Estimated by a model fitted to DFT

Formula; Method; Remark; Work of separation [J/m²]
I4/mcm Ir3Si(101) on P3121 IrGe4(0001); estimated r²SCAN+rVV10; -; 3.49
Ir(111) (Fm-3m) deposited on TaTe4(100) (P4/mcc); estimated r²SCAN+rVV10; -; 1.5
Na3OCl(100) (Pm-3m) deposited on AlO2H(100) (Pnma); estimated r²SCAN+rVV10; -; 1.06
SnO(001) (P4/nmm) deposited on Ag2BaS2(0001) (P-3m1); estimated r²SCAN+rVV10; -; 0.73
Hf2Si(211) (I4/mcm) deposited on YCo5(10-10) (P6/mmm); estimated r²SCAN+rVV10; -; 4.57
Pm-3m YAg(110) on Pm-3m LaPb3(110); estimated r²SCAN+rVV10; -; 2.12
I4/mcm Mo5Si3(110) on P42/mnm MoO2(100); estimated r²SCAN+rVV10; -; 2.6
Pd3S(001) (Cmcm) deposited on HgI2(001) (P4_2/nmc); estimated r²SCAN+rVV10; this method failed a lab check: work of separation; 1.23
MoO2(100) (P2_1/c) deposited on ZnF2(101) (P4_2/mnm); estimated r²SCAN+rVV10; this method failed a lab check: work of separation; 2.56
Co2Si(101) (Pnma) deposited on BaZnOS(110) (Cmcm); estimated r²SCAN+rVV10; this method failed a lab check: work of separation; 1.95
R-3c PrAlO3(11-20) on R3c BiAlO3(11-20); estimated r²SCAN+rVV10; -; 3.66
Fm-3m HfN(100) on P6/mmm ScB2(10-11); estimated r²SCAN+rVV10; -; 2.12